Estimates only: a machine-learned model predicted what each named method would give, and no value below is a calculation or measurement. Some random noise has been added.

Next is a layer of Rh (001) on a substrate of BaWO4 (001) with a sheet density of 1.4e15 carbon atoms per cm² sandwiched between them (remark: this method failed a lab check: a work of adhesion's change between two substrates), where estimated r²SCAN+rVV10 puts the work of adhesion (energy per area to part the interface into relaxed surfaces, leaving the impurity where the energy is lower) at 0.5 J/m^2.
The table lists the estimated r2SCAN meta-GGA relaxed work of separation (cost per unit area of detaching the film, with the impurity on the more favourable face) for a layer of Au (001) on a substrate of IrO2 (100) with oxygen at 0.80 monolayer coverage sandwiched between them (remark: not checked against measurements) as about 1.5 J/m^2.
The relaxed adhesion energy (work per area to split the interface, minimized over which surface keeps the impurity) that estimated r2SCAN meta-GGA assigns to Cu (111) in contact with Cu2O (111) across an interface containing an amount of titanium equivalent to 0.69 ML (remark: not checked against measurements) is 2.0 J/m^2.
At the estimated r2SCAN meta-GGA level, the interfacial work of separation for the Cr (110)/MgO (110) junction incorporating 8.0e14 atoms/cm² of hydrogen (remark: not checked against measurements) is 1.4 J/m^2.
If you need the interfacial work of separation (both surfaces relaxed, impurity retained by the one that binds it more strongly) for Mo (110) deposited over nitrogen impurities at 9.7e14 cm⁻² on La2SiO5 (-101) (remark: not checked against measurements), estimated r2SCAN meta-GGA gives 0.4 J/m^2.
